ML estimates for materials that may not exist:

With ML-HSE06, we obtain for Ba6Mg7F26 [Immm] an estimated band gap of 9.3 eV.